Estimates, from a fitted model

Columns: ML-estimated melting point [kelvin]; ML-estimated Young's modulus [GPa]; ML-estimated average atomic volume [Å³/atom]; ML-estimated bulk modulus [GPa]; ML-estimated hardness [GPa]
AuNb14Se2 2000, 190, 17.8, 185, 6.5
Ba5Bi3 1500, 38, 44, 28.9, 1.2
Cl2OS 200, 10, 25, 6.5, 0.58
Br3C 270, 12, 29, 8.5, 0.74
Ag7Fe3S8 1000, 41, 20, 51, 1.2
CsAgF2 770, 26, 22, 32.2, 0.8
Ni2Si2Yb 1700, 160, 14.8, 136, 6.4
Cs0.91K0.09Cl 880, 22, 36, 17.8, 0.23
O4Sm3 2600, 150, 15.2, 142, 7.4
As3CsK2Se6 740, 21, 32, 14.8, 0.64
ErOs 2300, 150, 19.3, 153, 3.1
B6Re 2300, 543, 7.7, 277, 35
AlBr7S 360, 12, 34, 8.1, 0.71
TiGa13 590, 80, 17.6, 69, 2.8
BaFeLi4 (Cmc21) 590, 18, 25, 17.8, 1.0
Cl6K3La (Fm-3m) 970, 20, 33, 16.7, 0.53
As2Au2Cs2Se7 760, 21, 31, 15.0, 0.9
Ho26P9Ru8 1600, 110, 22, 86, 5.5
I4Zr (C2/c) 710, 17, 41, 10.9, 0.77
BiK3Na4S5 1000, 36, 26, 25.3, 1.0
Cd3F2S2 1200, 64, 18.3, 72, 1.6
Zn0.79Hg0.21Se 1500, 66, 24, 61, 1.3
Cu3Y 1200, 90, 16.3, 90, 4.0
Rh0.0205Ru1.0025O 1600, 210, 10.7, 247, 10